Estimated by a model fitted to DFT

formula  functional  remark  work of separation [J/m²]
CaMoO4(001)–Co(0001) interface  ML-r2SCAN+rVV10  this method failed a lab check: a work of adhesion's change between two substrates  1.09
LaRh(010) deposited on Ir2Si(001)  ML-r2SCAN+rVV10  -  3.14
Pd3Sn(100) deposited on CuScO2(11-22)  ML-r2SCAN+rVV10  this method failed a lab check: work of separation  1.84
Fm-3m YSe(100) on Im-3m Nb(100)  ML-r2SCAN+rVV10  -  1.89
Im-3m Ta(100) on I4/mmm Y2BiO2(001)  ML-r2SCAN+rVV10  -  2.9
Ca(100) deposited on RuAl2(001)  ML-r2SCAN+rVV10  this method failed a lab check: work of separation  2.01
Pm-3m TiRe(110) on P-3m1 MgI2(01-11)  ML-r2SCAN+rVV10  this method failed a lab check: work of separation  1.22
Pm-3m NdCd(100) on Fm-3m Co2MnSi(110)  ML-r2SCAN+rVV10  -  3.15